Rough figures, taken from calculations and perturbed at random

bulk 2H-MoS2, nearest-neighbor pair of a hydrogen atom at an interstitial site and selenium at a sulfur site / approximate HSE06 / energy gain upon Se_S(0) + H_i(+1) → Se_S–H_i(+1): -0.07 eV
rutile GeO2, germanium vacancy beside fluorine on the oxygen site / approximate HSE06 (remark: F_O–v_Ge can rearrange into a lower defect; v_Ge can rearrange into a lower defect) / binding energy (positive if they attract) (F_O(+1) + v_Ge(-3) → F_O–v_Ge(-2)): 2.35 eV
hexagonal La2O3, nearest-neighbor pair of an O interstitial and a H_i interstitial / approximate HSE06 / binding energy (positive if they attract) (H_i(+1) + O_i(-2) → H_i–O_i(-1)): 0.87 eV
monoclinic HfO2, Y at a site normally held by Hf immediately neighbouring an extra Cu atom between lattice sites / approximate HSE06 / defect-pair binding energy for Y_Hf(-1) + Cu_i(+3) → Y_Hf–Cu_i(+2): 0.75 eV
zinc-blende SiGe (F-43m), Ga_Si-F_i pair, an ordered alloy / approximate HSE06 (remark: Ga_Si–F_i(0) can rearrange into a lower defect; Ga_Si–F_i can rearrange into a lower defect; F_i can rearrange into a lower defect) / binding energy for all-neutral constituents: 1.2 eV
monoclinic ZrO2, Hf_Zr-La_Zr pair / approximate HSE06 (remark: the host may rearrange around Hf_Zr–La_Zr(+1); the host may rearrange around La_Zr(+1)) / reaction energy gain for Hf_Zr(0) + La_Zr(+1) → Hf_Zr–La_Zr(+1): -0.09 eV
rhombohedral LaAlO3, substitutional Si on the Al sublattice beside F in place of one O atom / approximate HSE06 / stabilization energy of the pair in F_O(+1) + Si_Al(+1) → F_O–Si_Al(+2): -0.25 eV
c-Si, nearest-neighbour configuration of a vacancy left by a missing Si atom and a single Pt atom replacing Si / approximate HSE06 / E_B (neutral): 2.81 eV
α-quartz SiO2 (P3221), Mg_Si-F_i pair / approximate HSE06 (remark: Mg_Si–F_i(+1) can rearrange into a lower defect; the host may rearrange around Mg_Si–F_i(+1); Mg_Si–F_i can rearrange into a lower defect; the host may rearrange around Mg_Si(+1); a lower state of Mg_Si(+1) may be missing; F_i can rearrange into a lower defect) / fixed-charge binding energy (q = +1): 1.75 eV
4H-SiC, N at a C site paired with interstitial N / approximate HSE06 (remark: N_i can rearrange into a lower defect) / fixed-charge binding energy for N_C(+1) + N_i(+1) → N_C–N_i(+2): -0.28 eV
β-Ga2O3, N on O's site next to interstitial H / approximate HSE06 (remark: N_O–H_i(+5) may not be converged) / binding energy (positive if they attract) (N_O(+4) + H_i(+1) → N_O–H_i(+5)): -1.13 eV
bulk hexagonal BN, complex of B at a site normally held by N and N occupying one B site at nearest-neighbour separation / approximate HSE06 (remark: B_N(+1) may not be converged; N_B(+2) may not be converged) / binding energy (positive if they attract) (Fermi level at the valence band's top): 4.38 eV
wurtzite GaN, C on Ga's site next to C on N's site / approximate HSE06 / binding energy when E_F lies at the conduction band's bottom: 1.93 eV
wurtzite ZnO (P63mc), Ag atom occupying a Zn site next to interstitial Li / approximate HSE06 / binding energy (Fermi level at the valence band's top): 0.04 eV
bixbyite Sc2O3, O monovacancy and substitutional F on the O site side by side / approximate HSE06 / energy released by the reaction F_O(-1) + v_O(0) → F_O–v_O(-1): -0.25 eV
bixbyite In2O3 (Ia-3), Mg-on-In substitution directly beside W occupying one In site / approximate HSE06 / neutral complex dissociation energy: 3.04 eV
α-Al2O3, complex of a single O vacancy and C at a site normally held by Al at nearest-neighbour separation / approximate HSE06 (remark: C_Al–v_O(+3) may not be converged; C_Al–v_O can rearrange into a lower defect) / binding energy for C_Al(+1) + v_O(+2) → C_Al–v_O(+3): 0.47 eV
zinc-blende GaAs (F-43m), As on Ga's site next to S on As's site / approximate HSE06 / charge-conserving binding energy for As_Ga(0) + S_As(+1) → As_Ga–S_As(+1): 1.47 eV
β-Si3N4, first-neighbour pair formed by O at a site normally held by N and O at a site normally held by N / approximate HSE06 / binding energy at E_F = mid-gap: -0.44 eV
rock-salt MgO, 1NN complex of the Mg vacancy with N at a site normally held by O / approximate HSE06 (remark: N_O–v_Mg(+5) may not be converged; N_O–v_Mg can rearrange into a lower defect; N_O(+4) may not be converged) / binding energy with the Fermi level at the valence band's top: 5.1 eV
diamond-cubic Ge, nearest-neighbour configuration of N at a site normally held by Ge and P on the Ge sublattice / approximate HSE06 / Fermi-level-dependent binding energy at the valence band's top: 0.25 eV
zinc-blende GaP, O occupying one P site in the first coordination shell of an empty P lattice site / approximate HSE06 (remark: O_P–v_P(-2) can rearrange into a lower defect; O_P–v_P can rearrange into a lower defect; v_P can rearrange into a lower defect) / binding energy (positive if they attract) (O_P(-1) + v_P(-1) → O_P–v_P(-2)): 0.5 eV
bixbyite Y2O3, Hf on Y's site next to N on O's site / approximate HSE06 / binding energy for all-neutral constituents: 3.58 eV
wurtzite AlN, complex of Ga substituting for Al and a missing N atom / approximate HSE06 / fixed-charge binding energy (q = 0): 0.74 eV